Learned estimates of DFT results for possibly hypothetical materials:

At the ML-r2SCAN+rVV10 level, RbLiZnBr4 [P21/m] shows a mean electron mass of 0.39 electron masses.
At the ML-r2SCAN+U level, monoclinic Cu<sub>2</sub>FeAlO<sub>5</sub> [P2/c] shows a mean electron mass of 6.7 electron masses.
At the ML-DFT (r2SCAN) level, Ca3HfNbO7 [Pmna] shows a mean electron mass of 2.22 electron masses.
According to ML-DFT (r2SCAN), LiAcSbH [P4/nmm] has a mean electron mass of 0.30 electron masses.
According to ML-r2SCAN+U+rVV10, rhombohedral Tl<sub>4</sub>MnCl<sub>6</sub> [R32] has a mean electron mass of 0.82 electron masses.
According to ML-r2SCAN+rVV10, ThH₂Se [No. 59] has a mean electron mass of 0.72 electron masses.
At the ML-r2SCAN+rVV10 level, rhombohedral Mg<sub>2</sub>Al<sub>4</sub>Bi<sub>2</sub>C<sub>2</sub>S<sub>7</sub> [R-3m] shows a mean electron mass of 0.43 electron masses.
According to ML-r2SCAN+U, monoclinic SrLaTi<sub>2</sub>O<sub>6</sub> [Pc] has a mean electron mass of 1.13 electron masses.
According to ML-r2SCAN+U, rhombohedral NiTh(BO<sub>3</sub>)<sub>2</sub> [R-3] has a mean electron mass of 11.7 electron masses.
At the ML-r2SCAN+U level, Li4MnCoO6 [C2] shows a mean electron mass of 6.2 electron masses.
At the ML-r2SCAN+rVV10 level, rhombohedral Rb<sub>4</sub>LiNp<sub>2</sub>Tl<sub>5</sub>Cl<sub>18</sub> [R32] shows a mean electron mass of 27.7 electron masses.
According to ML-r2SCAN+rVV10, rhombohedral MgBr<sub>2</sub> [R-3m] has a mean electron mass of 0.32 electron masses.
At the ML-DFT (r2SCAN) level, trigonal Na<sub>2</sub>Pb<sub>2</sub>Ge<sub>2</sub>O<sub>7</sub> [P-3] shows a mean electron mass of 0.58 electron masses.
At the ML-DFT (r2SCAN) level, K2Rb2NaLiH6 [P1] shows a mean electron mass of 0.67 electron masses.
According to ML-r2SCAN+rVV10, tetragonal BaGa<sub>2</sub>Se<sub>4</sub> [I422] has a mean electron mass of 0.36 electron masses.
According to ML-DFT (r2SCAN), monoclinic Cu<sub>3</sub>(PO<sub>4</sub>)F<sub>3</sub> [C2/m] has a mean electron mass of 10.9 electron masses.
At the ML-DFT (r2SCAN) level, orthorhombic Ba<sub>2</sub>TaN<sub>3</sub> [Cmce] shows a mean electron mass of 0.76 electron masses.
According to ML-r2SCAN+rVV10, rhombohedral Sc<sub>8</sub>Ga<sub>8</sub>Se<sub>3</sub>S<sub>21</sub> [R32] has a mean electron mass of 0.99 electron masses.
According to ML-r2SCAN+rVV10, rhombohedral K<sub>2</sub>BeI<sub>3</sub>Br [R-3] has a mean electron mass of 0.41 electron masses.
At the ML-r2SCAN+rVV10 level, trigonal BiCdInBr<sub>6</sub> [P-31c] shows a mean electron mass of 0.74 electron masses.
At the ML-r2SCAN+U level, monoclinic YRuO<sub>4</sub> [Pc] shows a mean electron mass of 2.9 electron masses.
According to ML-DFT (r2SCAN), rhombohedral Ba<sub>2</sub>CaU<sub>3</sub>N<sub>8</sub> [R3m] has a mean electron mass of 11.1 electron masses.
At the ML-r2SCAN+rVV10 level, monoclinic C<sub>14</sub>H<sub>18</sub>AtNO<sub>3</sub> [P2<sub>1</sub>] shows a mean electron mass of 7.0 electron masses.
According to ML-r2SCAN+rVV10, cubic Fr<sub>2</sub>PoBr<sub>6</sub> [Fm-3m] has a mean electron mass of 0.49 electron masses.